formula, symmetry, system, theory, defect formation energy [eV]
tetragonal CdAl₂Se₄, "I4̄, No. 82", "neutral Se vacancy, selenium chemical potential at its upper limit", ML-r2SCAN+rVV10, 3.29
orthorhombic Ba₂AuS, "Pmmn, No. 59", "neutral Au vacancy, gold chemical potential at its upper limit", ML-r2SCAN+rVV10, 1.24
W3Zn2C, R-3m, "neutral W vacancy, W-rich", ML-DFT-r2SCAN, 1.70
rhombohedral SmBiSe₃, "R3m, No. 160", "neutral Se vacancy, selenium chemical potential at its upper limit", ML-r2SCAN+rVV10, 2.35
Ca2RuO4, I4/mmm, "neutral O vacancy, O-rich", ML-DFT-r2SCAN, 3.60
AcCrOSe2, C2/m, "neutral Ac vacancy, Ac-rich", ML-DFT-r2SCAN, 8.37
monoclinic Ge₈C₄N₃, "C2/m, No. 12", "neutral N vacancy, nitrogen chemical potential at its upper limit", ML-DFT-r2SCAN, 2.54
orthorhombic ZrIr₂, "Cmmm, No. 65", "neutral Zr vacancy, zirconium chemical potential at its upper limit", ML-DFT-r2SCAN, 5.02
monoclinic AgCdGaTe₃, "Cm, No. 8", "neutral Ag vacancy, silver chemical potential at its upper limit", ML-r2SCAN+rVV10, 0.20
orthorhombic Ba₂SrZn₂Co₅, "Pnma, No. 62", "neutral Sr vacancy, strontium chemical potential at its upper limit", ML-DFT-r2SCAN, 1.79
monoclinic LuBi₇V₂₄O₇₂, "C2, No. 5", "neutral O vacancy, oxygen chemical potential at its upper limit", ML-DFT-r2SCAN, 2.71
cubic LuFe₂, "Fd3̄m, No. 227", "neutral Lu vacancy, lutetium chemical potential at its upper limit", ML-DFT-r2SCAN, 3.04